ML-r2SCAN meta-GGA predicts that LuSc₃O₆ [Pcca] has a mean electron mass of 1.88 electron masses.
ML-r2SCAN+rVV10 gives Cs₂KSb [P6₃/mmc] a mean electron mass of 0.206 electron masses.
ML-r2SCAN meta-GGA gives K₂CdBr₄·H₂O [Pbam] a mean electron mass of 0.38 electron masses.
ML-r2SCAN+U+rVV10 gives MnTe₂O₄·2H₂O [C2/c] a mean electron mass of 2.02 electron masses.
ML-r2SCAN+rVV10 gives C7H6ZrNO3 [P21/c] a mean electron mass of 7.5 electron masses.
ML-r2SCAN meta-GGA predicts that KNdW2O8 [I-42m] has a mean electron mass of 1.85 electron masses.
ML-r2SCAN meta-GGA gives Sr₂(PO₄)(OH)·3H₂O [P2₁/c] a mean electron mass of 0.49 electron masses.
ML-r2SCAN meta-GGA predicts that CaPdWO₆ [I4̄m2] has a mean electron mass of 0.98 electron masses.